Output of a DFT surrogate for possibly hypothetical materials

formula, space group, method, modulus of elasticity in shear [GPa]
La2RuAs2, P63/mmc, ML-r2SCAN meta-GGA, 35